Neural-network predictions (not calculations).

With ML-HSE06, on the structure from r²SCAN+rVV10, we obtain for Y3Sc3In2O12 (space group R-3) a high-frequency relative permittivity of 3.9.
Calculations on Ga2Ru2Mg(010) (space group No. 59) with ML-r2SCAN yield a WF of 4.0 eV.
Calculations on La3Mg3Zr5TiCu3 (space group R-3m) with ML-r2SCAN yield an incompressibility of 62 GPa.
With ML-r²SCAN with HSE06 band edges, we obtain for a Tb dopant on a Ba site (TbBa) in BaSiN2 (space group No. 64) (under the most favorable growth conditions for the defect) (remark: further charges may be stable) a formation energy with the Fermi level at midgap of 1.1 eV.
With ML-r²SCAN+rVV10, we obtain for glassy HfAlSiTiOx (Hf:Al:Si:Ti = 40:30:20:10) (remark: a learned potential made the glass) a density of 5.8 g/cm^3.
With ML-r²SCAN+rVV10, we obtain for TlMgBa3(100) (space group No. 26) a specific surface energy of 0.5 J m⁻².
Calculations on MnRb3Ge2Br9 (space group No. 164) with ML-HSE06 yield an estimated E_gap of 2.3 eV.
With ML-r²SCAN with HSE06 band edges, we obtain for the diamond(111)/Zr5Ge3 interface (remark: this method failed a lab check) a Schottky barrier height for electrons of 4.0 eV.
Calculations on AlPdMg2(0001) (space group No. 194) with an ML model of the study of adsorption in HSE06 (starting from r²SCAN+rVV10's structures) yield a hybrid-DFT (HSE06) adsorption energy for *H of -0.3 eV.
Calculations on bismuth monophosphide (BiP) (space group No. 160) with ML-r²SCAN+rVV10, quasi-harmonic to first order yield a mean linear thermal expansion coefficient at 300 K from r2SCAN of 10 10⁻⁶/K.
Calculations on TiPtS4(111) (space group No. 91) with ML-r²SCAN+rVV10 yield a specific surface energy of 0.8 J m⁻².
Calculations on InGaMg2 (space group No. 123) with ML-r2SCAN yield an incompressibility of 50 GPa.
Calculations on amorphous Zr92N8 oxynitride with 82% N with ML-r²SCAN+rVV10 (remark: a learned potential made the glass) yield a density of 5.5 g/cm^3.
Calculations on BiAsGeSe2(11-20) (space group No. 160) with ML-RPBE yield an E_ads(N) from RPBE of 1.4 eV.
With ML-r²SCAN+D4, we obtain for BiYOS2(001) (space group No. 11) a specific surface energy of 0.3 J m⁻².
Calculations on cesium hexachlorotungstate(V) (CsWCl6) (space group No. 15) with ML-HSE06 yield an estimated E_gap of 1.3 eV.